Crystal & Symmetry & Method & Product of resistivity and electron mean free path along the most favourable axis [×10⁻¹⁶ Ω m²] \\
\hline
Y$_6$MgCo$_2$ & No. 38 & ML-r²SCAN & 32.5 \\
ordered Ba$_{0.5}$Sr$_{1.5}$Ca$_5$Y$_3$ & No. 166 & ML-r²SCAN & 43.1 \\
Rh$_8$PdPtAu$_2$ & No. 10 & ML-r²SCAN & 5.87 \\
Sr$_2$Er$_5$SnBi$_7$ & No. 75 & ML-r²SCAN+rVV10 & 40.5 \\